Surrogate-model predictions

formula; symmetry; system; functional; result
molybdenite (MoS2); P63/mmc; Al–P defect pair (AlMo–PS); ML-predicted HSE06; binding energy for Al_Mo′ + P_S′ + 2 h⁺ → (Al_Mo–P_S)^× (positive = bound) 0.5 eV
monoclinic HfO2; P21/c; F–La defect pair (FO–LaHf); surrogate HSE06; binding energy for F_O^• + La_Hf^• → (F_O–La_Hf)^•• (positive = bound) 0.18 eV
GaN; -; Be–Mn defect pair (Be_i–Mn_i); estimated HSE06; binding energy for neutral pair from neutral constituents (positive = bound) 0.92 eV
rhombohedral perovskite AlLaO3; -; Be–Sc defect pair (BeAl–ScAl); estimated HSE06; binding energy for Be_Al^× + Sc_Al^× → (Be_Al–Sc_Al)^× (positive = bound) 0.18 eV
corundum (Al2O3); -; I–vacancy defect pair (IO–VAl); surrogate HSE06; binding energy for I_O^•• + Vac_Al^•• → (I_O–Vac_Al)^•••• (positive = bound) 5.06 eV
monoclinic O2Zr; P21/c; Cl–Te defect pair (ClO–TeO); ML-HSE06; binding energy for Cl_O^• + Te_O^•••• → (Cl_O–Te_O)^••••• (positive = bound) 0.19 eV
monoclinic Ga2O3; -; La–Fe defect pair (La_Ga–Fe_i); estimated HSE06; binding energy for La_Ga^× + Fe_i^• → (La_Ga–Fe_i)^• (positive = bound) 0.04 eV
α-quartz O2Si; -; Ga–Fe defect pair (Ga_Si–Fe_i); ML-estimated HSE06; binding energy for Ga_Si′ + Fe_i^× → (Ga_Si–Fe_i)′ (positive = bound) 0.29 eV